Calculated results with some random noise added

{"compound": "wurtzite GaN", "space_group": "P63mc", "system": "nearest-neighbor pair of a zinc atom occupying a gallium site and a carbon atom occupying a nitrogen site", "method": "approximate HSE06", "defect-pair binding energy for C_N(0) + Zn_Ga(-1) → C_N–Zn_Ga(-1) [eV]": 0.23}
{"compound": "θ-Al2O3", "system": "Hf_Al-Mg_Al complex", "method": "approximate HSE06", "binding energy (positive if they attract) (between neutral defects) [eV]": 5.42}
{"compound": "alpha-quartz SiO2", "system": "1NN complex of the Sn_Si substitutional defect with the B-on-Si substitution", "method": "approximate HSE06", "complex binding energy for total charge -1 [eV]": 0.5}
{"compound": "silicon", "system": "nearest-neighbor pair of Zn on the Si site and S in place of one Si atom", "method": "approximate HSE06", "binding energy associated with S_Si(+2) + Zn_Si(-1) → S_Si–Zn_Si(+1) [eV]": 1.86}
{"compound": "4H-SiC", "space_group": "P63mc", "system": "extra O atom between lattice sites adjacent to substitutional Si on the C site", "method": "approximate HSE06", "binding energy (positive if they attract) (Si_C(0) + O_i(0) → Si_C–O_i(0)) [eV]": 0.76}
{"compound": "baddeleyite (ZrO2)", "system": "C at an O site paired with a F atom at an interstitial site", "method": "approximate HSE06", "remark": "C_O–F_i(+4) can rearrange into a lower defect; C_O–F_i can rearrange into a lower defect; F_i can rearrange into a lower defect", "stabilization energy of the pair in C_O(+5) + F_i(-1) → C_O–F_i(+4) [eV]": 2.6}